# Output of a DFT surrogate for real and hypothetical materials (not first-principles results)

crystal; space group; system; theory; change in net magnetic moment [μ_B]
CuIrS2; P21/m; neutral S vacancy, S-rich; ML-r2SCAN+rVV10; 0.0
Y₆C₃Sn₂; C2/m, #12; neutral tin vacancy, tin chemical potential at its upper limit; ML-r2SCAN meta-GGA; 0.0
Sc₃Sb₂; Pnma, #62; neutral antimony vacancy, antimony chemical potential at its upper limit; ML-r2SCAN meta-GGA; 0.7
MgC₄N₆; Pnma, #62; neutral carbon vacancy, carbon chemical potential at its upper limit; ML-r2SCAN+rVV10; 0.1